Machine-learning estimates for materials that may not exist (not simulated directly):

With ML-PBEsol+U, we obtain for Ra3Mo2O7 [No. 69] an εs of 22. With ML-r²SCAN, we obtain for CuCoMnSe4 [No. 74] a predicted Eg of 0.0 eV. With ML-r2SCAN+rVV10, we obtain for PdInF7 [No. 2] a predicted Eg of 1.5 eV. With ML-r2SCAN+rVV10, we obtain for Rb2GeOS2 [No. 12] an electron effective mass of 0.4 m0. With ML-HSE06 with spin-orbit coupling, we obtain for CuGe2Te4Se [No. 116] a predicted Eg of 0.0 eV. With ML-r2SCAN+U, we obtain for Ti2V2O7 [No. 1] (remark: without LO-TO splitting) a highest-frequency Γ mode without LO–TO splitting of 803 1/cm. With ML-r²SCAN, we obtain for Ca12AlGa9Sn3N22 [No. 8] (calculated at 300 K) a lattice thermal conductivity without isotope scattering of 6 W/(m K). Calculations on MnMoS2O2 [No. 84] with ML-r2SCAN+U and HSE06 yield an εs of 9. With ML-r2SCAN+rVV10, we obtain for Rh(001)/TiSi(210) (remark: this method failed a lab check) a work of separation of 5.1 J m-2. With ML-HSE06+SOC, we obtain for the interface of InGaAs (In content 56.25%) with AlAsP (P content 43.75%), (001) orientation, at the in-plane lattice constant of ZnSe (remark: this method failed a lab check) a valence band offset (first layer relative to the second layer) of 0.9 eV. With ML-r2SCAN with HSE06 band edges, we obtain for scandium substituting for tantalum (Sc_Ta) in anosovite-type tritantalum pentanitride (remark: further charges may be stable) a charge-state transition level (0/1-) referenced to the VBM of 0.3 eV. With ML-r²SCAN, we obtain for titanium silicon oxynitride glass (Ti0.51Si0.49O0.687N0.875) (remark: a learned potential made the glass) a static relative permittivity of 17.